Machine-learning estimates, not calculations

Within surrogate HSE06, a substitutional Y impurity at the Sn site paired with a substitutional P impurity at the Sn site (YSn–PSn) in α-SnO (P4/nmm) is found to have an association energy ((P(Sn)–Y(Sn))× from P(Sn)′ + Y(Sn)•, > 0 is attractive) of 0.67 eV.
F at an interstitial site paired with a substitutional C impurity at the S site (F(i)–C(S)) in zinc-blende ZnS was studied in estimated HSE06, where its association energy (neutral defects, > 0 is attractive) equals 1.71 eV.
Within estimated HSE06, Nb on W's site next to Ti on W's site in 2H-WSe2 (P63/mmc) is found to have an association energy ((Nb(W)–Ti(W))′′′ from Nb(W)′ + Ti(W)′′, > 0 is attractive) of -1.05 eV.
Co at an interstitial site paired with a substitutional Mn impurity at the Ga site (Co(i)–Mn(Ga)) in wurtzite GaN was studied in ML-estimated HSE06, where its association energy ((Mn(Ga)–Co(i))• from Mn(Ga)× + Co(i)•, > 0 is attractive) equals 1.23 eV.
Within estimated HSE06, H at an interstitial site paired with a substitutional Cd impurity at the Hf site (H(i)–Cd(Hf)) in ordered Hf0.5Zr0.5O2 (Pc) (ordered alloy) is found to have an association energy (Fermi energy at the conduction band edge, > 0 is attractive) of 0.06 eV.
Within ML-HSE06, F at an interstitial site paired with C at an interstitial site (F(i)–C(i)) in m-HfO2 is found to have an association energy ((C(i)–F(i))• from C(i)•• + F(i)′, > 0 is attractive) of 1.48 eV.
C on As's site next to Hf on Al's site in zinc-blende AlAs (F-43m) was studied in ML-estimated HSE06, where its association energy (Fermi energy at the valence band edge, > 0 is attractive) equals 0.61 eV.
Within ML-predicted HSE06, N on C's site next to Zn on C's site in 4H-SiC (P63mc) is found to have an association energy (Fermi energy at mid-gap, > 0 is attractive) of 1.1 eV.
Within surrogate HSE06, a substitutional P impurity at the O site paired with a substitutional B impurity at the Sn site (PO–BSn) in tetragonal rutile SnO2 is found to have an association energy (neutral defects, > 0 is attractive) of 3.25 eV.
Ge on Si's site next to interstitial Cl in diamond cubic Si (Fd-3m) was studied in estimated HSE06, where its association energy ((Ge(Si)–Cl(i))× from Ge(Si)× + Cl(i)×, > 0 is attractive) equals -0.05 eV.
Within ML-HSE06, Cu at an interstitial site paired with a substitutional Te impurity at the O site (Cu(i)–Te(O)) in beta-Ga2O3 (C2/m) is found to have an association energy (neutral defects, > 0 is attractive) of 0.43 eV.
Within estimated HSE06, B on Al's site next to Cl on N's site in wurtzite AlN (P63mc) is found to have an association energy ((B(Al)–Cl(N))′ from B(Al)× + Cl(N)× + e⁻, > 0 is attractive) of 1.59 eV.